Rough figures, taken from calculations and perturbed at random

| formula | case | theory | Fermi-level-dependent binding energy at the valence band's top [eV] |
|---|---|---|---|
| rutile SnO2 | interstitial H directly beside the Sb_Sn substitutional defect | approximate HSE06 | -0.06 |